Predictions of a model fitted to DFT for possibly hypothetical materials (not calculations):

In0.375Al0.625As0.125P0.875/AlxGa1−xAs (x = 0.375) heterostructure, strained to GaAs0.8125P0.1875 (001) by ML-HSE06 with spin–orbit coupling (remark: this method failed a lab check) => VBM of In0.375Al0.625As0.125P0.875 relative to Al0.375Ga0.625As -0.55 eV
In0.4375Ga0.5625As/GaAs0.375Sb0.625 on GaAs(001) by ML-HSE06 with spin–orbit coupling (remark: this method failed a lab check) => VBM of In0.4375Ga0.5625As relative to GaAs0.375Sb0.625 -0.63 eV
GaAs/AlxGa1−xP (x = 0.0625) heterostructure, strained to InP (001) by ML-HSE06 with spin–orbit coupling (remark: this method failed a lab check) => VBM of GaAs relative to Al0.0625Ga0.9375P 0.24 eV
InxGa1−xAs (x = 0.875)/InxAl1−xAs (x = 0.375) heterostructure, strained to InAs (110) by ML-HSE06 with spin–orbit coupling (remark: this method failed a lab check) => VBM of In0.875Ga0.125As relative to In0.375Al0.625As 0.14 eV
Al0.75Ga0.25P/GaAs0.4375P0.5625 on GaP(001) by ML-HSE06 with spin–orbit coupling (remark: this method failed a lab check) => VBM of Al0.75Ga0.25P relative to GaAs0.4375P0.5625 -0.80 eV
AlxGa1−xAs (x = 0.8125)/In0.5Ga0.5As0.5Sb0.5 heterostructure, strained to GaAs (110) by ML-HSE06 with spin–orbit coupling (remark: this method failed a lab check) => VBM of Al0.8125Ga0.1875As relative to In0.5Ga0.5As0.5Sb0.5 -1.33 eV
HgxCd1−xS (x = 0.1875)/GaAs heterostructure, strained to GaAs (001) by ML-HSE06 with spin–orbit coupling (remark: this method failed a lab check) => VBM of Hg0.1875Cd0.8125S relative to GaAs -1.13 eV
AlxGa1−xSb (x = 0.6875)/AlSb heterostructure, strained to ZnTe (001) by ML-HSE06 with spin–orbit coupling (remark: this method failed a lab check) => VBM of Al0.6875Ga0.3125Sb relative to AlSb 0.14 eV